Estimates for ideal, clean interfaces

When Ag(100) grown on TmAu(110) is calculated with ML-estimated r²SCAN+rVV10, the work of separation is 2.28 J/m².
We ran ML-estimated r²SCAN+rVV10 on the interface between Li(110) and LiYF4(101) (scheelite type) (remark: this method failed a lab check: a work of adhesion's change between two substrates) and found that its work of separation is 0.73 J/m².
We ran ML-estimated r²SCAN+rVV10 on CoF2(101) grown on BaPdS2(110) and found that its work of separation is 0.65 J/m².
We ran ML-estimated r²SCAN+rVV10 on IrO2(100) grown on Cu3TaSe4(110) (remark: this method failed a lab check: work of separation) and found that its work of separation is 1.37 J/m².
We ran ML-estimated r²SCAN+rVV10 on Cmcm BaPdS2(110) on Cmc21 SrBi2Ta2O9(110) and found that its work of separation is 0.88 J/m².
We ran ML-estimated r²SCAN+rVV10 on the interface between Ir(001) and ReB2(11−20) (rhenium diboride type) (remark: this method has passed no lab check, and failed one on pairs that react) and found that its work of separation is 5.8 J/m².
We ran ML-estimated r²SCAN+rVV10 on Zr3Ge(100) grown on CrB4(100) and found that its work of separation is 5.39 J/m².
We ran ML-estimated r²SCAN+rVV10 on the interface between Mo(110) and YPO4(100) (zircon type) (remark: this method failed a lab check: a work of adhesion's change between two substrates) and found that its work of separation is 1.08 J/m².
We ran ML-estimated r²SCAN+rVV10 on V3B4(001) grown on HoRh(100) and found that its work of separation is 4.64 J/m².
When Sb(0001) on HfN(001) (rock salt structure) is calculated with ML-estimated r²SCAN+rVV10 (remark: this method has passed no lab check, and failed one on pairs that react), the work of separation is 1.24 J/m².
We ran ML-estimated r²SCAN+rVV10 on TaNi3(010) grown on TiAl(101) and found that its work of separation is 4.6 J/m².
When the interface between Cd(0001) and N-terminated TaN(0001) (tungsten carbide structure) is calculated with ML-estimated r²SCAN+rVV10 (remark: this method has passed no lab check, and failed one on pairs that react), the work of separation is 1.53 J/m².
When NbC(100) grown on Tc(10-11) is calculated with ML-estimated r²SCAN+rVV10, the work of separation is 3.98 J/m².
We ran ML-estimated r²SCAN+rVV10 on the interface between Al3Sc(111) and PtSi(210) (MnP type) (remark: this method has passed no lab check, and failed one on pairs that react) and found that its work of separation is 2.47 J/m².
We ran ML-estimated r²SCAN+rVV10 on the interface between Pt(001) and Na2O(110) (antifluorite type) (remark: this method failed a lab check: a work of adhesion's change between two substrates) and found that its work of separation is 1.8 J/m².
We ran ML-estimated r²SCAN+rVV10 on CuAl2(101) grown on PrN(100) (remark: this method failed a lab check: work of separation) and found that its work of separation is 1.56 J/m².
When ThNiSn(110) grown on BaH2(011) is calculated with ML-estimated r²SCAN+rVV10, the work of separation is 1.67 J/m².
When P-3m1 Hf2N2S(01-11) on Pnnm CaCl2(100) is calculated with ML-estimated r²SCAN+rVV10, the work of separation is 0.47 J/m².
When ThN(110) grown on Cu2ZnSnS4(100) is calculated with ML-estimated r²SCAN+rVV10 (remark: this method failed a lab check: work of separation), the work of separation is 2.07 J/m².
We ran ML-estimated r²SCAN+rVV10 on FeAl6(001) grown on Y3TaO7(110) (remark: this method failed a lab check: work of separation) and found that its work of separation is 1.73 J/m².
When P63/mmc Be(0001) on F-43m GaP(111)B is calculated with ML-estimated r²SCAN+rVV10 (remark: this method failed a lab check: work of separation), the work of separation is 1.44 J/m².
When BeO(10-10) grown on Ag2GeO3(010) is calculated with ML-estimated r²SCAN+rVV10, the work of separation is 1.28 J/m².
When HoTe(100) grown on Ta3Al2C(100) is calculated with ML-estimated r²SCAN+rVV10, the work of separation is 2.03 J/m².
We ran ML-estimated r²SCAN+rVV10 on Zr2Se(010) grown on NbC(100) and found that its work of separation is 2.46 J/m².